# Output of a DFT surrogate for possibly hypothetical materials

rhombohedral Li4GaAl3O8 [No. 166] / ML-DFT-r2SCAN / ion-clamped dielectric constant: 3.04